## CaZn₅Sc₆ (Cmmm)
ML-DFT (r2SCAN) results
minimum Drude plasma frequency over polarization directions: 2.83 eV

## BaSc3Cu2 (P6/mmm)
ML-DFT (r2SCAN) results
minimum Drude plasma frequency over polarization directions: 2.09 eV

## Ca2Al7Sn (P-4m2)
ML-DFT (r2SCAN) results
minimum Drude plasma frequency over polarization directions: 2.27 eV

## HfRh₆ (R3̄m)
ML-DFT (r2SCAN) results
minimum Drude plasma frequency over polarization directions: 4.51 eV

## Co₂Hf₂Yb₅Si₉ (I4̄2m)
ML-DFT (r2SCAN) results
minimum Drude plasma frequency over polarization directions: 1.16 eV

## AlIr₂NbSr (I4̄m2)
ML-DFT (r2SCAN) results
minimum Drude plasma frequency over polarization directions: 3.00 eV

## SrPt6Al6 (Immm)
ML-DFT (r2SCAN) results
minimum Drude plasma frequency over polarization directions: 2.92 eV

## Ca4Ga14NiAu (Pmm2)
ML-DFT (r2SCAN) results
minimum Drude plasma frequency over polarization directions: 2.41 eV

## Ga₂PdBaGe (Imm2)
ML-DFT (r2SCAN) results
minimum Drude plasma frequency over polarization directions: 3.97 eV

## CaCr2As2 (I4/mmm)
ML-DFT (r2SCAN) results
minimum Drude plasma frequency over polarization directions: 2.43 eV

## Cu₆S₂Bi (Immm)
ML-DFT (r2SCAN) results
minimum Drude plasma frequency over polarization directions: 2.29 eV

## Ge₂Tc (I4/mmm)
ML-DFT (r2SCAN) results
minimum Drude plasma frequency over polarization directions: 3.81 eV

## Hf₄CSeS₂ (P3̄m1)
ML-DFT (r2SCAN) results
minimum Drude plasma frequency over polarization directions: 2.71 eV

## CuGe₂CrP₄ (I4̄2m)
ML-DFT (r2SCAN) results
minimum Drude plasma frequency over polarization directions: 2.08 eV

## Ba3SnRh4S4 (Pmc21)
ML-r2SCAN+rVV10 results
minimum Drude plasma frequency over polarization directions: 0.65 eV

## PbCo₂Ho₂ (Cmmm)
ML-DFT (r2SCAN) results
minimum Drude plasma frequency over polarization directions: 2.25 eV

## AlRhY₂ (P4/mmm)
ML-DFT (r2SCAN) results
minimum Drude plasma frequency over polarization directions: 4.08 eV

## Al₈TiSc₄Zr₇ (Imm2)
ML-DFT (r2SCAN) results
minimum Drude plasma frequency over polarization directions: 1.56 eV

## RhCu4Sb2 (R-3m)
ML-DFT (r2SCAN) results
minimum Drude plasma frequency over polarization directions: 4.46 eV

## Ba3Ca5Zn12Ru4 (P-6m2)
ML-DFT (r2SCAN) results
minimum Drude plasma frequency over polarization directions: 1.76 eV

## Pr2ZrSc4Ge2Rh6 (C2/c)
ML-DFT (r2SCAN) results
minimum Drude plasma frequency over polarization directions: 1.88 eV

## HoCuGa (P-62m)
ML-DFT (r2SCAN) results
minimum Drude plasma frequency over polarization directions: 3.30 eV

## BaNi6Al12 (R-3m)
ML-DFT (r2SCAN) results
minimum Drude plasma frequency over polarization directions: 2.26 eV

## IrRu₂Mg₅ (P2₁)
ML-DFT (r2SCAN) results
minimum Drude plasma frequency over polarization directions: 2.39 eV

## Pd₃Ag₃CuZnBa₂ (P4̄m2)
ML-DFT (r2SCAN) results
minimum Drude plasma frequency over polarization directions: 3.09 eV

## Y8Cd6RuC (Pm-3m)
ML-DFT (r2SCAN) results
minimum Drude plasma frequency over polarization directions: 2.43 eV

## Pt₄PdMgSb (P4/mmm)
ML-DFT (r2SCAN) results
minimum Drude plasma frequency over polarization directions: 4.56 eV

## Eu₅Si₂As₆ (Pbam)
ML-r2SCAN+rVV10 results
minimum Drude plasma frequency over polarization directions: 0.46 eV

## ZnIn2F (R3m)
ML-DFT (r2SCAN) results
minimum Drude plasma frequency over polarization directions: 3.39 eV

## Bi₃GaAg₃Sc (I4̄2m)
ML-r2SCAN+rVV10 results
minimum Drude plasma frequency over polarization directions: 1.70 eV

## RuNi₄Re (Cmmm)
ML-DFT (r2SCAN) results
minimum Drude plasma frequency over polarization directions: 3.93 eV

## BiAu₂La (P6₃/mmc)
ML-r2SCAN+rVV10 results
minimum Drude plasma frequency over polarization directions: 2.76 eV